Machine-learning estimates, not calculations

{"compound": "HfO2", "system": "+6 state of W on interstitial sites, monoclinic", "method": "estimated HSE06", "migration barrier [eV]": 2.39}